Machine-learning estimates, not calculations

hexagonal AuSn (10$\bar{1}$1) deposited on cubic Ca$_{3}$SnO (100) by estimated r²SCAN+rVV10 (remark: this method failed a lab check: work of separation) => separation work 1.37 J/m²
molybdenum (110) bonded to Al-terminated aluminum diboride (0001) by estimated r²SCAN+rVV10 (remark: this method has passed no lab check, and failed one on pairs that react) => ideal work of separation (W$_{sep}$) 4.68 J/m²
Rh(111) on MoO2(010) (tugarinovite structure) by estimated r²SCAN+rVV10 (remark: this method has passed no lab check, and failed one on pairs that react) => ideal work of separation (W$_{sep}$) 1.96 J/m²
I4/mmm NbGa3(001) on Pm-3m RuAl(111) by estimated r²SCAN+rVV10 => separation work 4.28 J/m²
Pnma PdGe(111) on Pm-3m MgAg(100) by estimated r²SCAN+rVV10 => separation work 2.28 J/m²
hexagonal zirconium (0001) deposited on hexagonal AuSn (10$\bar{1}$0) by estimated r²SCAN+rVV10 => separation work 2.87 J/m²
orthorhombic CaTi$_{2}$O$_{4}$ (021) deposited on cubic LaRh$_{2}$ (110) by estimated r²SCAN+rVV10 => separation work 3.14 J/m²
tetragonal barium peroxide (001) deposited on hexagonal zinc oxide (11$\bar{2}$0) by estimated r²SCAN+rVV10 => separation work 1.38 J/m²